Ag on Pb's site in Pb2LaNbO6 [R3] was studied in an ML model of the study of a defect (r2SCAN, against HSE06's band edges) (remark: further charges may be stable), where its energy of formation of the defect with the Fermi energy at the gap centre, in the growth limit that favours it equals 0.26 eV.

Within ML-r2SCAN+rVV10 with HSE06 band edges, an Al-on-Sn substitution (Al(Sn)) in silver beryllium tin selenide (Ag2BeSnSe4) [I-42m] (in the growth limit that most favours this defect) (remark: further charges may be stable) is found to have a defect formation energy E^f for a mid-gap Fermi level of 0.24 eV.

A vacancy on the Hf sublattice (V(Hf)) in hafnium palladium oxide (Hf3PdO8) [R-3m] (in the growth limit that most favours this defect) was studied in ML-r2SCAN+rVV10 with HSE06 band edges (remark: further charges may be stable), where its defect formation energy E^f for a mid-gap Fermi level equals 5.46 eV.

Interstitial H in Ga2Al4O9 [P-3c1] was studied in an ML model of the study of a defect (r2SCAN, against HSE06's band edges, with one trapped carrier's self-interaction removed) (remark: further charges may be stable), where its energy of formation of the defect with the Fermi energy at the gap centre, in the growth limit that favours it equals 1.49 eV.

A Cl-on-S substitution (Cl(S)) in copper platinum sulfide (CuPt2S4) [P2/m] (in the growth limit that most favours this defect) was studied in ML-r2SCAN with HSE06 band edges (remark: further charges may be stable), where its defect formation energy E^f for a mid-gap Fermi level equals 0.81 eV.

Within ML-r2SCAN with HSE06 band edges, a Pd-on-O substitution (Pd(O)) in bismuth tungsten oxide (Bi2W3O12) [P63cm] (in the growth limit that most favours this defect) (remark: further charges may be stable) is found to have a defect formation energy E^f for a mid-gap Fermi level of 2.20 eV.

A vacancy on the Al sublattice (V(Al)) in Al3SnGeSb3 [R3m] (in the growth limit that most favours this defect) was studied in ML-r2SCAN with HSE06 band edges (remark: further charges may be stable), where its defect formation energy E^f for a mid-gap Fermi level equals 2.01 eV.

Within ML-r2SCAN with HSE06 band edges, Zn on Ca's site in CaZnSi2O6 [C2/c] (in the growth that favours it most) (remark: further charges may be stable) is found to have a defect formation energy E^f for a mid-gap Fermi level of 0.49 eV.

Antisite As on the Bi sublattice (As(Bi)) in K4CdInBi7As10 [P-1] (in the growth limit that most favours this defect) was studied in ML-r2SCAN with HSE06 band edges (remark: further charges may be stable), where its defect formation energy E^f for a mid-gap Fermi level equals 0.10 eV.

Within ML-r2SCAN+rVV10 with HSE06 band edges, As on S's site in Zn9GeS10 [C2221] (in the growth that favours it most) (remark: further charges may be stable) is found to have a defect formation energy E^f for a mid-gap Fermi level of 0.53 eV.

Within ML-r2SCAN+rVV10 with HSE06 band edges, an O-on-P substitution (O(P)) in Ga3PTe3 [Cc] (in the growth limit that most favours this defect) (remark: further charges may be stable) is found to have a defect formation energy E^f for a mid-gap Fermi level of 2.08 eV.

Interstitial H in CuAlP2Se6 [R3] (in the growth that favours it most) was studied in ML-r2SCAN+rVV10 with HSE06 band edges (remark: further charges may be stable), where its defect formation energy E^f for a mid-gap Fermi level equals 1.40 eV.

Within ML-r2SCAN with HSE06 band edges, a native Sr interstitial (Sr(i)) in CaFe2O4-type SrY2O4 (in the growth limit that most favours this defect) (remark: further charges may be stable) is found to have a defect formation energy E^f for a mid-gap Fermi level of 3.27 eV.

Within ML-r2SCAN+rVV10 with HSE06 band edges, antisite Bi on the Ga sublattice (Bi(Ga)) in Ga3BiC3S14 [P-3m1] (in the growth limit that most favours this defect) (remark: further charges may be stable) is found to have a defect formation energy E^f for a mid-gap Fermi level of 0.38 eV.

Within ML-r2SCAN with HSE06 band edges, interstitial H in Zn2TaN3 [C2/m] (in the growth that favours it most) (remark: further charges may be stable) is found to have a defect formation energy E^f for a mid-gap Fermi level of 0.63 eV.

Within ML-r2SCAN with HSE06 band edges, Ba vacancy in Ba4AlNbO8 [P21/c] (in the growth that favours it most) (remark: further charges may be stable) is found to have a defect formation energy E^f for a mid-gap Fermi level of 0.56 eV.